In0.3125Ga0.6875As/Al0.25Ga0.75As on Ge(110) by ML-HSE06 with spin–orbit coupling (remark: this method failed a lab check) → hole barrier from the first layer into the second 0.3 eV
C13I10CuN2Mg6 (P-1, No. 2) by ML-r2SCAN+rVV10 → hole mass 2.8 m_e
non-crystalline P0.67Nb0.33O1.224N0.851 by ML-r2SCAN+rVV10 (remark: a learned potential made the glass) → formation energy -1.8 eV/atom
LaY0.5Al0.5O3–PbTi0.25Sn0.75O3 heterointerface grown on Ba0.5Sr0.5TiO3(001) by an ML model of a dielectric-dependent hybrid with spin–orbit coupling (remark: this method failed a lab check) → hole barrier from the first layer into the second -0.8 eV
CoNi2Se3S3 (P-1, No. 2) by ML-r2SCAN → predicted band gap 0.0 eV
TaFe2Te2 (Pnma, No. 62), Fe–Ta exchange defect, charge: 0 by ML-r2SCAN+rVV10 → energy to exchange two nearby atoms 2.1 eV
Cu4O(PO4)2 (Pnma) by ML-r2SCAN → electron effective mass 11 m_e
Y5Be4Al2In3 (I4/m, No. 87) by ML-PBEsol → resistivity at 300 K 47 μΩ cm
Na2Sr2YB3N6(101) slab (Fmmm, No. 69) by ML-r2SCAN → ionization potential 3.3 eV
SrCa4Cu2N4(110) slab (P4/ncc, No. 130) by ML-r2SCAN → surface energy 0.9 J/m2
Hf4ZrC4 (C2/m, No. 12) by ML-r2SCAN → resistivity at 300 K 18 μΩ cm
amorphous As29Ge52S19 by ML-r2SCAN (remark: a learned potential made the glass) → static dielectric constant 21
non-crystalline Ga27Sb5Se68 by ML-r2SCAN+D3 (remark: a learned potential made the glass) → predicted gap without tail states 1.4 eV
Hf26Nb2Mo4C19N13 (P4/mmm), neutral N vacancy, N-rich by ML-r2SCAN → formation energy 1.0 eV
Ba0.5Ca0.5Hf0.25Sn0.75O3–KTaO3 heterointerface grown on BiAl0.25Sc0.75O3(001) by an ML model of a dielectric-dependent hybrid with spin–orbit coupling (remark: this method failed a lab check) → hole barrier from the first layer into the second -0.4 eV
Fe3Co16MoPt12Rh4 (Cm, No. 8) by ML-r2SCAN → bulk modulus 224 GPa